Formula; Theory; Electron barrier [eV]
film of W(110) on CaWO4(001) (scheelite structure); ML-r²SCAN+rVV10 with HSE06 band edges; 1.36
Cr(110) on Sr-ended SrSnO3(010) (orthorhombic perovskite structure); ML-r²SCAN+rVV10 with HSE06 band edges; -0.05